Crystal  Space group  Theory  m_h* (DOS) [m₀]
Sr4Te3S  P2/c  ML-r2SCAN+rVV10  0.9